Crystal; Space group; Theory; E_form (SOC) [eV per atom]
Rh5Ga2Sn; #140; ML-r2SCAN; -0.47
MnAl2Re2O8; #82; ML-r²SCAN+U; -2.36
HfTaCGa; #186; ML-r2SCAN; -0.73
Ti12Os5C15; #189; ML-r2SCAN; -0.65
Zr3Ti15N8; R-3m; ML-r2SCAN; -1.33
MgW2O6; #14; ML-r2SCAN; -2.35
Pd5Ir3; Cmmm; ML-r2SCAN; 0.12
LaAuAl; #44; ML-r2SCAN; -0.86
MgBe2CuGe3Pd2; #123; ML-r2SCAN; -0.19
Cs2EuWO4(PO4); #73; ML-r2SCAN; -2.67
V2CoAu2; #139; ML-r2SCAN; -0.10
Ni8Al2Si; #139; ML-r2SCAN; -0.41